# Surrogate-model predictions for materials that may not exist

## In4Pt2B3 (P4mm)
ML-r²SCAN results
interband imaginary permittivity ε″ at 1.25 eV: 33.1

## La2Pd2Ba (Immm, No. 71)
ML-r²SCAN results
interband imaginary permittivity ε″ at 1.25 eV: 22.7

## Ba4Mg9Si6Au2 (Pmm2, No. 25)
ML-r²SCAN results
interband imaginary permittivity ε″ at 1.25 eV: 11.9

## Ba5Zn2Ga3Ir2 (C2/m, No. 12)
ML-r²SCAN results
interband imaginary permittivity ε″ at 1.25 eV: 20.2

## Zr2Ag5 (Ibam, No. 72)
ML-r²SCAN results
interband imaginary permittivity ε″ at 1.25 eV: 31.1

## Pd7GeGa2As2 (I4/mmm)
ML-r²SCAN results
interband imaginary permittivity ε″ at 1.25 eV: 41.0

## ordered YGe0.5Si1.5 (Fmmm, No. 69)
ML-r²SCAN results
interband imaginary permittivity ε″ at 1.25 eV: 36.7

## Nd2YSi3Sb4P2 (P4/mmm)
ML-r²SCAN results
interband imaginary permittivity ε″ at 1.25 eV: 20.1

## Ti13Al5CrGaCu2Pd2 (R3m)
ML-r²SCAN results
interband imaginary permittivity ε″ at 1.25 eV: 33.3

## Y16Al8Se4NO3 (P1)
ML-r²SCAN results
interband imaginary permittivity ε″ at 1.25 eV: 22.5

## NiCu3Se3 (R-3, No. 148)
ML-r²SCAN results
interband imaginary permittivity ε″ at 1.25 eV: 16.2

## Y2CBi (R-3m, No. 166)
ML-r²SCAN results
interband imaginary permittivity ε″ at 1.25 eV: 16.6

## Sc15TaAg3Mo9Pb9 (P-3m1, No. 164)
ML-r²SCAN results
interband imaginary permittivity ε″ at 1.25 eV: 28.1

## Y10Ti6Sb5C7 (I4/mmm, No. 139)
ML-r²SCAN results
interband imaginary permittivity ε″ at 1.25 eV: 15.3

## Ag4HgB3Pt5 (Pmn21, No. 31)
ML-r²SCAN results
interband imaginary permittivity ε″ at 1.25 eV: 26.9

## ordered PdIn0.5Al0.5 (Amm2, No. 38)
ML-r²SCAN results
interband imaginary permittivity ε″ at 1.25 eV: 19.2